Surrogate-model predictions

Q: What does estimated r2SCAN+rVV10 give for P-3m1 PtSe2(0001) on F-43m ZnS(111)A (remark: this method failed a lab check: work of separation)?
A: The ideal work of separation is 0.4 J/m^2.